{"compound": "(101)-oriented CaPd surface", "space_group": "Cmcm, #63", "method": "ML-r²SCAN", "vacuum work function [eV]": 3.2}
{"compound": "(22-1)-oriented Ti5NbC5 surface", "space_group": "C2/m, #12", "method": "ML-r²SCAN", "vacuum work function [eV]": 3.8}
{"compound": "CaTi3N4", "space_group": "Pm-3m", "system": "(110) surface", "method": "ML-r2SCAN+rVV10", "vacuum work function [eV]": 2.4}
{"compound": "Al3Sn4", "space_group": "R-3", "system": "(3-1-21) surface", "method": "ML-r2SCAN+rVV10", "vacuum work function [eV]": 4.2}
{"compound": "(100)-oriented PdSbO4 surface", "space_group": "Cmmm, #65", "method": "ML-r²SCAN", "vacuum work function [eV]": 6.5}
{"compound": "(10-13)-oriented PrPd3Au2 surface", "space_group": "P6/mmm, #191", "method": "ML-r²SCAN", "vacuum work function [eV]": 4.3}
{"compound": "Lu40Co7IrPd8", "space_group": "Pmm2", "system": "(011) surface", "method": "ML-r²SCAN", "vacuum work function [eV]": 3.2}
{"compound": "(100)-oriented LaRe4Ge2 surface", "space_group": "Pnnm, #58", "method": "ML-r²SCAN", "vacuum work function [eV]": 3.9}
{"compound": "(4-3-11)-oriented Y3Pd4 surface", "space_group": "R-3, #148", "method": "ML-PBEsol", "vacuum work function [eV]": 3.5}
{"compound": "(110)-oriented YTi2Re6 surface", "space_group": "I41/amd, #141", "method": "ML-r²SCAN", "vacuum work function [eV]": 4.0}
{"compound": "(10-11)-oriented Y2ZrSe3 surface", "space_group": "P-3m1, #164", "method": "ML-r²SCAN", "vacuum work function [eV]": 3.0}
{"compound": "(10-1)-oriented TiPd8In2 surface", "space_group": "C2/m, #12", "method": "ML-r2SCAN+rVV10", "vacuum work function [eV]": 4.6}